- (130) GdTi4Rh5 surface in P4/m, no. 83: ML-r²SCAN surface energy γ 1.79 J m-2
- amorphous B0.7In0.3O1.5/InP: ML-r²SCAN with hybrid band edges (remark: a learned potential made the glass; this method failed a lab check) electron barrier height 1.82 eV
- ordered In1.5Ga0.5O3 in R-3, no. 148, Cu_i defect: ML-DD-RSH-CAM (remark: further charges may be stable) charge-state transition level (+1/0) referenced to the VBM 4.13 eV
- (21-31) HP-LaPtSn surface: ML-GGA-PBEsol surface energy γ 1.14 J m-2
- B2S2O9 in C2, no. 5, Ir_B defect: an ML model of the study of a defect (r²SCAN, against HSE06's band edges) (remark: further charges may be stable) mid-gap defect formation energy in the most favourable chemical-potential limit 2.68 eV
- a-FeZrSi (atomic ratio Fe:Zr:Si = 78:13:9): ML-r²SCAN (remark: a learned potential made the glass) ΔEf -0.02 eV/atom
- ZnSnAs2 in I-42d, (110) surface: ML-r²SCAN ionization potential 5.10 eV
- NdMn3Cr4O12 in Im-3: ML-r²SCAN+U and HSE06 static dielectric constant κ 15.1
- β-Ga1.75Al0.25O3/β-Al1.25In0.25Ga0.5O3 heterojunction, pseudomorphic on β-AlIn0.25Ga0.75O3(010): an ML model of a dielectric-dependent hybrid+SOC (remark: this method failed a lab check) band offset CBM(second layer) − CBM(first layer) 0.50 eV
- RhSi (111) (P213)/Ca4Bi2O (001) (I4/mmm): ML-r²SCAN+rVV10 with HSE06 band edges (remark: this method failed a lab check) n-type SBH 0.92 eV
- (10-10) Y3Mg3P5 surface in P63/mmc, no. 194: ML-r²SCAN ionization potential 4.41 eV
- TiC/AlP (110) stack: ML-r²SCAN with HSE06 band edges (remark: this method failed a lab check) n-type SBH 0.52 eV
- CeCoPa2O8 in P2/m, no. 10: ML-r²SCAN+U G 71 GPa
- MgAl2Se2O2 in R-3m, no. 166: ML-r²SCAN+rVV10, averaged at 300 K average effective mass of holes 1.75 m₀
- ScN (001) (rock salt type) with an Au (111) overlayer: ML-r²SCAN+rVV10 with HSE06 band edges n-type SBH 0.18 eV
- monolayer α-In2Se3 (octahedral In down) in contact with Os (0001): ML-r²SCAN+rVV10 with HSE06 band edges (remark: this method failed a lab check) n-type SBH -0.21 eV
- two-layer Ti2PI2 slab: ML-r²SCAN+rVV10 (remark: this method failed a lab check) separation energy per unit area 0.286 J m-2
- F-43m CdTe(110) on P63mc CdSe(11-20): ML-r²SCAN+rVV10 (remark: this method failed a lab check) work of separation per unit area 0.46 J m-2
- amorphous Hf0.6Pr0.4O1.31N0.33/monolayer WS2: ML-r²SCAN with hybrid band edges (remark: a learned potential made the glass; this method failed a lab check; 4f levels left out) electron barrier height 2.62 eV
- Ti11S2 in C2/m, no. 12, Ti/S site exchange, charge: 0: ML-r²SCAN ΔE for site exchange of a nearby atom pair 2.16 eV
- AlSiCN in P3m1, no. 156: ML-r²SCAN G 157 GPa
- Fr2CuFCl6 in I4/mmm, no. 139: ML-r²SCAN+rVV10 hole effective mass 1.55 m₀
- Ca2Zn18Ga5CoAg18 in C2/m, no. 12: ML-r²SCAN ΔHf -0.08 eV/atom
- RbTlCdTe3 in Cc, no. 9: ML-r²SCAN+rVV10 incompressibility 20.2 GPa